Estimates for ideal, clean interfaces

| Compound | Functional | Remark | Interfacial work of separation [J m-2] |
|---|---|---|---|
| hexagonal Ru(10-10)/hexagonal Pt$_2$Si$_3$(10-10) stack | surrogate r2SCAN+rVV10 | - | 3.87 |
| cubic Cu$_3$Au(111)/cubic Li(110) stack | surrogate r2SCAN+rVV10 | - | 2.15 |
| monoclinic TaSe$_3$(001)/rhombohedral PdCoO$_2$(01-12) stack | surrogate r2SCAN+rVV10 | - | 0.66 |
| I-42m V3S(110) on P4/mmm NbRu(101) | surrogate r2SCAN+rVV10 | - | 3.88 |
| orthorhombic YSi(010)/orthorhombic Cu$_3$Al(001) stack | surrogate r2SCAN+rVV10 | - | 2.71 |
| Pnma GaO2H(100) on Pnma PbCl2(101) | surrogate r2SCAN+rVV10 | - | 0.44 |
| hexagonal Zr$_5$Al$_3$C(10-10)/orthorhombic Bi$_2$TeO$_6$(010) stack | surrogate r2SCAN+rVV10 | this method failed a lab check: work of separation | 4.73 |
| orthorhombic NiSb$_2$(010)/rhombohedral CdCN$_2$(01-12) stack | surrogate r2SCAN+rVV10 | this method failed a lab check: work of separation | 0.45 |
| orthorhombic LiC(112)/trigonal La$_2$O$_2$S(01-11) stack | surrogate r2SCAN+rVV10 | - | 0.79 |
| cubic ThP(100)/tetragonal Zr$_2$Ni(211) stack | surrogate r2SCAN+rVV10 | - | 2.46 |
| cubic Pt(111)/trigonal SrMg$_2$As$_2$(0001) stack | surrogate r2SCAN+rVV10 | this method failed a lab check: work of separation | 2.39 |
| cubic TbZn(110)/orthorhombic Ti$_2$Se(100) stack | surrogate r2SCAN+rVV10 | - | 2.69 |
| hexagonal MoC(10-11)/orthorhombic Co$_2$Si(100) stack | surrogate r2SCAN+rVV10 | - | 5.14 |
| cubic Ge(100)/orthorhombic CaZrO$_3$(010) stack | surrogate r2SCAN+rVV10 | - | 1.15 |
| orthorhombic TlI(001)/orthorhombic BaCl$_2$(100) stack | surrogate r2SCAN+rVV10 | - | 0.44 |
| Fd-3m YRh2(111) on Fm-3m Ag(100) | surrogate r2SCAN+rVV10 | - | 2.42 |
| cubic TiN(100)/rhombohedral CsICl$_2$(10-11) stack | surrogate r2SCAN+rVV10 | this method failed a lab check: work of separation | 1.47 |
| hexagonal NbAu$_2$(10-10)/orthorhombic BaCu$_2$S$_2$(001) stack | surrogate r2SCAN+rVV10 | this method failed a lab check: work of separation | 3.53 |
| cubic Co$_2$MnSn(111)/hexagonal Nb$_2$AlC(0001) stack | surrogate r2SCAN+rVV10 | - | 5 |
| Im-3m V(100) on Fd-3m ZnRh2O4(100) | surrogate r2SCAN+rVV10 | this method failed a lab check: work of separation | 4.52 |
| cubic LiZn(100)/orthorhombic Nb$_2$C(201) stack | surrogate r2SCAN+rVV10 | - | 2.9 |
| cubic Co$_2$MnAl(110)/tetragonal AuBr(001) stack | surrogate r2SCAN+rVV10 | this method failed a lab check: work of separation | 0.82 |
| tetragonal VNi$_3$(112)/orthorhombic PtF$_4$(100) stack | surrogate r2SCAN+rVV10 | this method failed a lab check: work of separation | 2.92 |
| cubic LaPt$_2$(100)/hexagonal CrSb(10-10) stack | surrogate r2SCAN+rVV10 | - | 2.14 |